Estimated by a model fitted to DFT

cubic Y2O3, complex of beryllium in place of one yttrium atom and a Ga_O substitution / ML-predicted HSE06 / binding energy of the pair in charge state -1 1.73 eV
α-quartz SiO2, complex of a single Ga atom replacing Si and a single Na atom replacing Si at nearest-neighbour separation / ML-HSE06 / stabilization energy of the pair in Ga_Si(-1) + Na_Si(+1) → Ga_Si–Na_Si(0) 1.95 eV
Hf0.5Zr0.5O2 in hafnia's polar orthorhombic form, with Hf and Zr in alternate (001) planes, 1NN complex of one Ge atom in place of a host Zr atom with Ti occupying one Zr site / estimated HSE06 / energy released by the reaction Ge_Zr(+1) + Ti_Zr(+1) → Ge_Zr–Ti_Zr(+2) 0.12 eV
monoclinic ZrO2 (P21/c), one Ta atom in place of a host Zr atom next to the Cr_i defect / ML-estimated HSE06 / energy gain upon Ta_Zr(0) + Cr_i(0) → Ta_Zr–Cr_i(0) 0.5 eV
bixbyite In2O3, Ca_In-Sb_In complex / estimated HSE06 / binding energy for all-neutral constituents 2.92 eV
MgO (Fm-3m), Ga_Mg-Y_Mg pair / surrogate HSE06 / binding energy of the complex formed via Ga_Mg(-1) + Y_Mg(+1) → Ga_Mg–Y_Mg(0) 0.74 eV
wurtzite ZnO, complex of a Ge atom occupying a Zn site and Zr substituting for Zn / ML-HSE06 / pair binding energy for a Fermi level at the conduction band's bottom 0.41 eV
bulk 2H-WS2, Nb_W-F_i pair / estimated HSE06 / reaction energy gain for Nb_W(-1) + F_i(-1) → Nb_W–F_i(-2) -0.38 eV
zinc-blende GaP (F-43m), complex of the Li_Ga substitutional defect and Fe occupying one Ga site at nearest-neighbour separation / surrogate HSE06 / binding energy with the Fermi level at the conduction band's bottom -0.69 eV
monoclinic hafnia, substitutional P impurity at the Hf site neighboring interstitial vanadium / ML-estimated HSE06 / binding energy of the complex for (P(Hf)-vanadiumᵢ)•••• from P(Hf)• + vanadiumᵢ••• (energy cost of separating the pair) 0.52 eV
rutile SnO2 (P42/mnm), single Co interstitial as a nearest neighbour of substitutional Hf on the Sn site / ML-estimated HSE06 / binding energy (positive if they attract) (Fermi level at mid-gap) 0.2 eV
ZB GaAs, chlorine substituting for arsenic paired with an extra, interstitial hydrogen atom / estimated HSE06 / E_B (neutral) 1.79 eV
wurtzite AlN, single Al vacancy immediately neighbouring the V_Al defect / ML-predicted HSE06 / energy released by the reaction v_Al(-3) + v_Al(-3) → v_Al–v_Al(-6) -2.89 eV
alpha-Al2O3 (R-3c), one S atom in place of a host O atom next to Hf substituting for Al / surrogate HSE06 / pair binding energy at total charge +1 0.09 eV
rutile TiO2 (P42/mnm), Al_Ti-I_O complex / ML-predicted HSE06 / binding energy (positive if they attract) (Fermi level at mid-gap) 0.47 eV
bulk 2H-MoS2, Re on Mo's site next to Ta on Mo's site / surrogate HSE06 / energy gain upon Re_Mo(+1) + Ta_Mo(-1) → Re_Mo–Ta_Mo(0) 0.36 eV
rhombohedral LaAlO3 (R-3c), P_La-Si_La pair / ML-HSE06 / reaction energy gain for P_La(0) + Si_La(+1) → P_La–Si_La(+1) 1.16 eV
4H-SiC (P63mc), complex of B substituting for Si and interstitial Co / ML-estimated HSE06 / defect-pair binding energy for B_Si(-1) + Co_i(0) → B_Si–Co_i(-1) 0.9 eV
CuAu-type InGaAs2, nearest-neighbour configuration of Si substituting for In and the Na interstitial, an ordered alloy / surrogate HSE06 / binding energy for all-neutral constituents -0.4 eV
wurtzite GaN, interstitial F next to interstitial N / ML-estimated HSE06 / binding energy (positive if they attract) (Fermi level at the valence band's top) 1.34 eV
silicon, Be substituting for Si as a nearest neighbour of the C_Si substitutional defect / surrogate HSE06 / neutral complex dissociation energy 0.15 eV
hexagonal La2O3 (P-3m1), Ti on La's site next to Y on La's site / ML-estimated HSE06 / binding energy in the neutral charge state 0.1 eV
zinc-blende CdTe (F-43m), As on Te's site next to Zn on Cd's site / estimated HSE06 / binding energy with pair and constituents neutral 0.12 eV
cubic BAs (F-43m), interstitial hydrogen next to an extra, interstitial lithium atom / ML-HSE06 / E_B (neutral) 2.04 eV
fluorite CaF2, complex of I on the F site and In replacing a Ca atom / estimated HSE06 / binding energy evaluated at the conduction band's bottom 0.63 eV
quartz-type GeO2, P substituting for Ge paired with the Ni interstitial at nearest-neighbour distance / ML-HSE06 / E_B (neutral) 0.27 eV
hafnon, HfSiO4, first-neighbour pair formed by Cu at a site normally held by Hf and interstitial F / ML-HSE06 / binding energy of the 0 complex 1.75 eV
litharge-type SnO, nearest-neighbour pair of a single C atom replacing O and the S_O substitutional defect / ML-HSE06 / binding energy (positive if they attract) (C_O(+4) + S_O(0) → C_O–S_O(+4)) 0.52 eV
beta-Ga2O3, carbon at an oxygen site next to interstitial oxygen / ML-estimated HSE06 / neutral binding energy 2.03 eV
zinc-blende ZnTe, aluminum at a zinc site next to a vacant zinc site / ML-HSE06 / reaction energy gain for Al_Zn(+1) + v_Zn(-2) → Al_Zn–v_Zn(-1) 0.72 eV
zinc-blende InP (F-43m), nearest-neighbour configuration of P on the In sublattice and Sr at a site normally held by In / ML-estimated HSE06 / binding energy (positive if they attract) (P_In(0) + Sr_In(-1) → P_In–Sr_In(-1)) 0.43 eV
zinc-blende ZnS (F-43m), nearest-neighbor pair of an iron atom at an interstitial site and a B_Zn substitution / ML-predicted HSE06 / fixed-charge binding energy (q = 0) 0.87 eV